# Learned estimates of DFT results for real and hypothetical materials (not simulated directly)

Within ML-r2SCAN, IrAsSr [P2₁/c, #14] is found to have a phonon contribution to the Helmholtz free energy (T = 200 K) of -4.4 meV atom⁻¹. Al2SiTe [I-42d] was studied in ML-r2SCAN+rVV10, where its phonon contribution to the Helmholtz free energy (T = 200 K) equals 24.5 meV atom⁻¹. the barium zirconium manganese oxide Ba₂Zr₄Mn₂O₁₁ [P2₁, #4] was studied in ML-r2SCAN, where its phonon contribution to the Helmholtz free energy (T = 200 K) equals 42.2 meV atom⁻¹. Within ML-r2SCAN+rVV10, TlMnAsS4 [Pnma] is found to have a phonon contribution to the Helmholtz free energy (T = 200 K) of 5.3 meV atom⁻¹. Cu₂C₃Te₃ [Ia3̄, #206] was studied in ML-r2SCAN, where its phonon contribution to the Helmholtz free energy (T = 200 K) equals 39.3 meV atom⁻¹. the tin holmium sulfide SnHo₂S₄ [Pnma, #62] was studied in ML-r2SCAN, where its phonon contribution to the Helmholtz free energy (T = 200 K) equals 2.4 meV atom⁻¹. Within ML-r2SCAN, MgTi(PO₄)₂ [C2/m, #12] is found to have a phonon contribution to the Helmholtz free energy (T = 200 K) of 88.1 meV atom⁻¹. BiSb3O6 [Pnma] was studied in ML-r2SCAN, where its phonon contribution to the Helmholtz free energy (T = 200 K) equals 34.8 meV atom⁻¹.